Machine-learning estimates, not calculations

Formula, Method, Remark, Interfacial work of separation [J/m²]
monoclinic ZrO₂ (110) grown on Sr₄P₂O (101), estimated r2SCAN+rVV10, -, 1.42
Pd₂Ge (101̄0) grown on Ba₂ZnBi₂ (011), estimated r2SCAN+rVV10, this method failed a lab check: work of separation, 1.76
Tc (101̄1) grown on P₂O₅ (100), estimated r2SCAN+rVV10, this method failed a lab check: work of separation, 0.67
NbP (101) grown on FeCo (110), estimated r2SCAN+rVV10, -, 3.94
TaSb₂ (101̄) grown on Pt₆Si₅ (001), estimated r2SCAN+rVV10, -, 1.76
IrO₂ (100) grown on NbRh₃ (110), estimated r2SCAN+rVV10, -, 3.97
Pbcn V2C(010) on P6222 NbGe2(0001), estimated r2SCAN+rVV10, -, 4.23
AuZn (110) grown on hexagonal CdS (101̄0), estimated r2SCAN+rVV10, this method failed a lab check: work of separation, 0.92
Pt₂Si (100) grown on NdTe (100), estimated r2SCAN+rVV10, -, 1.85
Fm-3m Ni(100) on C2/c CaAl4O7(100), estimated r2SCAN+rVV10, this method failed a lab check: work of separation, 1.09
LaRh (010) grown on KTaO₃ (100), estimated r2SCAN+rVV10, this method failed a lab check: work of separation, 0.87
ZnAl₂Se₄ (100) grown on NaHoS₂ (101̄4), estimated r2SCAN+rVV10, -, 0.22
TaS₂ (0001) grown on ThCu₂P₂ (0001), estimated r2SCAN+rVV10, this method failed a lab check: work of separation, 0.79
tetragonal GeO₂ (100) grown on PbS (110), estimated r2SCAN+rVV10, -, 0.72
Re (0001) on WO₃ (1̄01), estimated r2SCAN+rVV10, this method failed a lab check: a work of adhesion's change between two substrates, 1.01
SrF₂ (110) grown on CaSe (100), estimated r2SCAN+rVV10, -, 0.48